Neural-network predictions for materials that may not exist (not simulated directly):

ML-r2SCAN predicts that the (010) facet of PdCu$_{2}$Zn$_{8}$ (space group Imm2) has an electron work function of 4.6 eV.